compound; symmetry; case; theory; remark; result
monoclinic Cs(NH3)2Cl; #15; -; ML-r²SCAN+rVV10; -; hole eff. mass 6.1 m0
I4/mmm VNi3(001) on Immm Sr2PdO3(001); -; -; ML-r²SCAN+rVV10; this method failed a lab check; work per unit area to separate the interface into two free surfaces 2.00 J/m^2
orthorhombic Mg2Ta2Mo3N8; #36; -; ML-DFT-r2SCAN; -; formation energy from the elements -1.07 eV per atom
rhombohedral Na2TiTeS6; #146; neutral S vacancy defect, S-rich; ML-DFT-HSE06; -; energy of formation 0.50 eV
Al78Co22 amorphous alloy; -; -; ML-DFT-r2SCAN; a learned potential made the glass; formation energy per atom -0.11 eV per atom
hexagonal Mg4Rh2SnV; #187; -; ML-DFT-r2SCAN; -; free-carrier plasma frequency 3.14 eV
orthorhombic AcCoNi2Ge4; #42; (102) face; ML-DFT-r2SCAN; -; E_surf 1.10 J/m^2
Ca; P63/mmc; dilute Rh solute; ML-DFT-r2SCAN; -; ΔH_sol (elemental solute reference) -0.29 eV
Hf(0001) on ZrO2-ended BaZrO3(001) (cubic perovskite structure); -; -; ML-r²SCAN+rVV10 with HSE06 band edges; -; Schottky barrier Φn 0.65 eV
monoclinic Sr2O2(O2); #12; -; ML-r²SCAN and HSE06; -; clamped-ion dielectric permittivity ε(∞) 2.89
P6/mmm HfB2(10-11) on P4/nmm CaHCl(001); -; -; ML-r²SCAN+rVV10; this method failed a lab check; work per unit area to separate the interface into two free surfaces 0.43 J/m^2
Ag2NiFeI7; Imma; -; ML-r²SCAN+U; -; compression modulus 19.4 GPa
SrCa2Cd2S5; R3m; Sr on Cd's site; ML-r²SCAN+rVV10 with HSE06 band edges; further charges may be stable; (0/1−) level relative to the valence band maximum 3.08 eV
InGaAs (In fraction 0.4375)/In0.1875Al0.8125As0.4375P0.5625 heterostructure, strained to GaAs (001); -; -; ML-HSE06 + SOC; this method failed a lab check; CBO (In0.1875Al0.8125As0.4375P0.5625 − In0.4375Ga0.5625As) 0.37 eV
Sr2Ta2O7 (010)/ZnSiO3 (110), fit 2; -; -; ML-r²SCAN+rVV10 with HSE06 band edges; -; VBO (Sr2Ta2O7 − ZnSiO3) 0.41 eV
C10H9ClN2O6; P-1; -; ML-r²SCAN+rVV10; without LO-TO splitting; top zone-centre optical mode 3320 cm⁻¹
double-layer Sb2S2O; -; -; ML-r²SCAN+rVV10; this method failed a lab check; energy per unit area required to separate the layers 0.352 J/m^2
1L-PtSe2 contacted by Os (10-10); -; -; ML-r²SCAN+rVV10; -; unrelaxed work of adhesion 2.44 J/m^2
orthorhombic Th3MnSi5; #74; (031) face; ML-DFT (LDA); -; workfunction 3.87 eV
tetragonal Co2GaAl; #123; (110) face; ML-DFT-r2SCAN; -; O adsorption energy (r2SCAN) -0.54 eV
AlGaAs (Al fraction 0.0625)/AlGaAs (Al fraction 0.625) heterostructure, strained to GaAs (110); -; -; ML-HSE06 + SOC; this method failed a lab check; VBO (Al0.0625Ga0.9375As − Al0.625Ga0.375As) 0.33 eV
crystalline Hf3MoN4 on amorphous HfO2; -; -; ML-DFT-r2SCAN; "a learned potential made the glass; this method failed a lab check"; metal gate effective work function 3.70 eV
InAlAs (In fraction 0.3125)/AlAsSb (Sb fraction 0.5) heterostructure, strained to GaSb (001); -; -; ML-HSE06 + SOC; this method failed a lab check; CBO (AlAs0.5Sb0.5 − In0.3125Al0.6875As) 0.22 eV
Sc5Si3 on InGaP2(001); -; -; ML-DFT-r2SCAN; -; specific interfacial energy -0.78 J/m^2
Pnma PrScO3(101) on P63mc CdSe(10-10); -; -; ML-r²SCAN+rVV10 with HSE06 band edges; 4f levels left out; VBO (PrScO3 − CdSe) -1.49 eV
cubic CsMgBi; #198; -; ML-DFT-r2SCAN; -; shear modulus 9.7 GPa
tetragonal FeGa2O4; #141; -; ML-r²SCAN+U; without LO-TO splitting; top zone-centre optical mode 684 cm⁻¹
monoclinic V16Cu7W2O53; #8; -; ML-r²SCAN+U+rVV10; -; shear modulus 32.7 GPa
triclinic Ba2As6O11; #2; -; ML-DFT-r2SCAN; without LO-TO splitting; top zone-centre optical mode 844 cm⁻¹
a-SiO2-Al2O3-P2O5 (molar ratio 78.8:12.7:8.5); -; -; ML-DFT-r2SCAN; a learned potential made the glass; static dielectric constant ε0 4.22
NaLa12Co2Sn12Mo6Pd9; P42/mnm; (301) surface; ML-RPBE; -; Ead of N using RPBE -1.17 eV
ZrGa on AlAs(001); -; -; ML-r²SCAN with HSE06 band edges; this method failed a lab check; Schottky barrier Φn 0.72 eV